Machine-learning estimates, not calculations

Pnma IrGe(001) on Fd-3m Ge(100) by estimated r2SCAN+rVV10 (remark: this method failed a lab check: work of separation) → work of separation W_sep 2.16 J/m^2
Cmcm YBO3(100) on F-43m ThNiSn(110) by estimated r2SCAN+rVV10 → work of separation W_sep 1.97 J/m^2
Fm-3m Rh(100) on Fm-3m LiBr(100) by estimated r2SCAN+rVV10 (remark: this method failed a lab check: work of separation) → work of separation W_sep 0.83 J/m^2
PtS(100) (P4₂/mmc) with a MoB(001) (I4₁/amd) overlayer by estimated r2SCAN+rVV10 (remark: this method failed a lab check: work of separation) → work of separation W_sep 2.19 J/m^2
P-6m2 LiPd(10-10) on P4/nmm LaOF(001) by estimated r2SCAN+rVV10 (remark: this method failed a lab check: work of separation) → work of separation W_sep 1.1 J/m^2
Tl(0001)/Si-ended RuSi(111) interface by estimated r2SCAN+rVV10 (remark: this method has passed no lab check, and failed one on pairs that react) → work of separation W_sep 1.34 J/m^2
TiB(001) (Pnma) with a PtAl(100) (P2₁3) overlayer by estimated r2SCAN+rVV10 → work of separation W_sep 3.29 J/m^2
RbI(100) (Fm3̄m) with an AlNbO₄(201̄) (C2/m) overlayer by estimated r2SCAN+rVV10 → work of separation W_sep 0.23 J/m^2
R-3m TlErS2(0001) on F-43m CuCl(111)A by estimated r2SCAN+rVV10 → work of separation W_sep 0.33 J/m^2
Fm-3m Ir(110) on Pm-3m Sc3InN(110) by estimated r2SCAN+rVV10 → work of separation W_sep 4.61 J/m^2
Sc₅Ge₃(0001) (P6₃/mcm) with a V₃Ge(111) (Pm3̄n) overlayer by estimated r2SCAN+rVV10 → work of separation W_sep 2.94 J/m^2
GeTe(111) (Fm3̄m) with a Cu₃Sn(021) (Pmmn) overlayer by estimated r2SCAN+rVV10 (remark: this method failed a lab check: work of separation) → work of separation W_sep 0.94 J/m^2
AuBr(001) (P4₂/ncm) with a ZrO₂(001) (P4₂/nmc) overlayer by estimated r2SCAN+rVV10 → work of separation W_sep 0.23 J/m^2
I4/mcm W2B(101) on Fm-3m Al(111) by estimated r2SCAN+rVV10 → work of separation W_sep 3.93 J/m^2
Mo₃Ga(110) (Pm3̄n) with a Ga(111) (Cmce) overlayer by estimated r2SCAN+rVV10 → work of separation W_sep 4.44 J/m^2
MgAl₂O₄(111) (Fd3̄m) with a LaRhO₃(110) (Pnma) overlayer by estimated r2SCAN+rVV10 → work of separation W_sep 3.84 J/m^2
Tl(0001)/B-ended ScB₂(0001) interface by estimated r2SCAN+rVV10 (remark: this method has passed no lab check, and failed one on pairs that react) → work of separation W_sep 1.96 J/m^2
AuSn₄(010) (Ccce) with a Nb₂B₃(010) (Cmcm) overlayer by estimated r2SCAN+rVV10 → work of separation W_sep 2.49 J/m^2
Ni(111)/GaPO₄(011̄2) interface by estimated r2SCAN+rVV10 (remark: this method failed a lab check: a work of adhesion's change between two substrates) → work of separation W_sep 1.16 J/m^2
Zn(0001)/Al-ended V₂AlC(0001) interface by estimated r2SCAN+rVV10 (remark: this method has passed no lab check, and failed one on pairs that react) → work of separation W_sep 1.7 J/m^2
ScAl₃N₄(010) (Cm) [wurtzite (11-20)] with a MoO₂(101) (P4₂/mnm) overlayer by estimated r2SCAN+rVV10 (remark: this method failed a lab check: work of separation) → work of separation W_sep 3.1 J/m^2
GeO₂(101̄1) (P3₁21) with an AlTi₄N₃(0001) (P6₃/mmc) overlayer by estimated r2SCAN+rVV10 (remark: this method failed a lab check: work of separation) → work of separation W_sep 3.45 J/m^2
CoPt(100) (P4/mmm) with a PdSi(011) (Pnma) overlayer by estimated r2SCAN+rVV10 → work of separation W_sep 3.5 J/m^2
MoTe₂(0001) (P6₃/mmc) with a Co₂MnSi(111) (Fm3̄m) overlayer by estimated r2SCAN+rVV10 (remark: this method failed a lab check: work of separation) → work of separation W_sep 1.48 J/m^2
K(111) (Im3̄m) with a Ni₂In₃(011̄1) (P3̄m1) overlayer by estimated r2SCAN+rVV10 → work of separation W_sep 0.96 J/m^2
Ti₅Te₄(110) (I4/m) with a Pd(100) (Fm3̄m) overlayer by estimated r2SCAN+rVV10 → work of separation W_sep 2.48 J/m^2
Au(110) (Fm3̄m) with a LaGa₂(101̄2) (P6/mmm) overlayer by estimated r2SCAN+rVV10 → work of separation W_sep 2.77 J/m^2
Pm-3m NdCd(111) on P-3m1 AgScSe2(10-12) by estimated r2SCAN+rVV10 (remark: this method failed a lab check: work of separation) → work of separation W_sep 1.65 J/m^2
Cu₂SnTe₃(010) (Imm2) with a V₈N(110) (P4₂/mnm) overlayer by estimated r2SCAN+rVV10 → work of separation W_sep 2.88 J/m^2
Ti(0001) (P6₃/mmc) with an In(110) (I4/mmm) overlayer by estimated r2SCAN+rVV10 → work of separation W_sep 2.69 J/m^2
Os(101̄1) (P6₃/mmc) with a Tl(0001) (P6₃/mmc) overlayer by estimated r2SCAN+rVV10 → work of separation W_sep 2.56 J/m^2
Pna21 MgGeN2(010) on P-31m CaSb2O6(10-12) by estimated r2SCAN+rVV10 → work of separation W_sep 2.1 J/m^2